ML estimates for known or invented materials

According to ML-r²SCAN, YGe3 [Pm-3m] has a predicted VBM–CBM gap of 0.00 eV.
According to ML-RPBE, a (121) slab of TaFeP [Pnma] has a DFT (RPBE) adsorption energy for O* of -1.39 eV.
At the ML-r²SCAN level, non-crystalline Si0.53Mg0.2Al0.17Y0.1O0.8N0.58 (remark: a learned potential made the glass) shows a total dielectric constant (electronic + ionic) of 9.5.
According to ML-HSE06 + SOC, Si0.03125Ge0.96875/In0.125Al0.875P on Si0.375Ge0.625(001) (remark: this method failed a lab check) has an electron barrier from the first layer into the second layer of -0.37 eV.
According to ML-r²SCAN, CaZr2N3 [I4/mmm] has an enthalpy of formation of -1.76 eV per atom.
At the ML-r²SCAN+rVV10 with HSE06 band edges level, a TiGe2 (111) [Fddd] contact on AlSb (100) [F-43m], fit 2 (remark: this method failed a lab check) shows a φ_Bn of 1.12 eV.
At the ML-r²SCAN+rVV10 level, a pair of N_O and O_N antisite defects in Si2H6BaN8O4 [C2/c] (charge: 0) shows a formation energy of a pair of neighbouring anti-site defects of 2.28 eV.
According to ML-r²SCAN+U, BaTbCuO2(BO3) [P4bm] has a K_0 of 127 GPa.
According to ML-r²SCAN+rVV10 with HSE06 band edges, the TiN (100)–monolayer MoS2 interface (remark: this method failed a lab check) has a φ_Bn of 0.13 eV.
According to ML-r²SCAN, YB12 on 6H-SiC(000-1) has an areal energy density of the interface of 1.58 J m-2.
According to ML-HSE06 + SOC, In0.6875Al0.0625Ga0.25As/In0.625Al0.125Ga0.25As on In0.375Ga0.625As(001) (remark: this method failed a lab check) has a hole barrier from the first layer into the second layer of 0.06 eV.
According to ML-r²SCAN+rVV10 with HSE06 band edges, a MoN (11-20) [P6_3mc] contact on BaO (100) [Fm-3m] (remark: this method failed a lab check) has a φ_Bn of 0.20 eV.